# Surrogate-model predictions for materials that may not exist (not simulated directly)

[ML-r2SCAN meta-GGA] crystalline VW in contact with HfO2, interfacial oxygen 4.5 nm⁻² (remark: a learned potential made the glass; this method failed a lab check): eWF = 4.13 eV
[ML-r2SCAN meta-GGA] AuMo in contact with Al2O3 (remark: a learned potential made the glass; this method failed a lab check): eWF = 4.51 eV
[ML-r2SCAN meta-GGA] crystalline W3TiN4 in contact with HfSiO4, interfacial oxygen 4.5 nm⁻² (remark: a learned potential made the glass; this method failed a lab check): eWF = 5.03 eV
[ML-r2SCAN meta-GGA] crystalline AlW in contact with HfSiO4, interfacial oxygen 7 nm⁻² (remark: a learned potential made the glass; this method failed a lab check): eWF = 4.16 eV
[ML-r2SCAN meta-GGA] crystalline Ag3Re on amorphous Al2O3 (remark: a learned potential made the glass; this method failed a lab check): eWF = 4.33 eV
[ML-r2SCAN meta-GGA] largely disordered LaW in contact with Al2O3 (remark: a learned potential made the glass; this method failed a lab check): eWF = 3.20 eV
[ML-r2SCAN meta-GGA] V3Mg in contact with HfO2 (remark: a learned potential made the glass; this method failed a lab check): eWF = 3.38 eV
[ML-r2SCAN meta-GGA] crystalline AlW in contact with HfSiO4 (remark: a learned potential made the glass; this method failed a lab check): eWF = 4.07 eV
[ML-r2SCAN meta-GGA] Hf3Tl in contact with Al2O3 (remark: a learned potential made the glass; this method failed a lab check): eWF = 3.76 eV
[ML-r2SCAN meta-GGA] MnZr on amorphous ZrO2 with 4.5 O/nm² between them (remark: a learned potential made the glass; this method failed a lab check): eWF = 3.64 eV
[ML-r2SCAN meta-GGA] Mg3Ir on amorphous ZrO2 with 4.5 O/nm² between them (remark: a learned potential made the glass; this method failed a lab check): eWF = 3.63 eV
[ML-r2SCAN meta-GGA] Ga3Cu on amorphous Al2O3 (remark: a learned potential made the glass; this method failed a lab check): eWF = 3.91 eV
[ML-r2SCAN meta-GGA] crystalline HfNbN2 on amorphous ZrO2 (remark: a learned potential made the glass; this method failed a lab check): eWF = 3.82 eV
[ML-r2SCAN meta-GGA] Co3Ni in contact with SiO2 (remark: a learned potential made the glass; this method failed a lab check): eWF = 4.25 eV
[ML-r2SCAN meta-GGA] Pt3Ba in contact with ZrO2 (remark: a learned potential made the glass; this method failed a lab check): eWF = 3.87 eV
[ML-r2SCAN meta-GGA] Ga3Hf on amorphous ZrO2 (remark: a learned potential made the glass; this method failed a lab check): eWF = 3.92 eV
[ML-r2SCAN meta-GGA] crystalline Mg3NbN4 in contact with ZrO2 (remark: a learned potential made the glass; this method failed a lab check): eWF = 3.80 eV
[ML-r2SCAN meta-GGA] BeHf on amorphous SiO2 (remark: a learned potential made the glass; this method failed a lab check): eWF = 3.71 eV
[ML-r2SCAN meta-GGA] crystalline MoW in contact with ZrO2 (remark: a learned potential made the glass; this method failed a lab check): eWF = 3.98 eV
[ML-r2SCAN meta-GGA] La3Au on amorphous ZrO2 (remark: a learned potential made the glass; this method failed a lab check): eWF = 3.57 eV
[ML-r2SCAN meta-GGA] Tl3Ta in contact with Al2O3 (remark: a learned potential made the glass; this method failed a lab check): eWF = 3.87 eV
[ML-r2SCAN meta-GGA] MoOs in contact with SiO2 (remark: a learned potential made the glass; this method failed a lab check): eWF = 4.14 eV
[ML-r2SCAN meta-GGA] Au3Mn in contact with Al2O3 (remark: a learned potential made the glass; this method failed a lab check): eWF = 4.80 eV
[ML-r2SCAN meta-GGA] crystalline W3TiN4 on amorphous ZrO2 with 2 O/nm² between them (remark: a learned potential made the glass; this method failed a lab check): eWF = 4.01 eV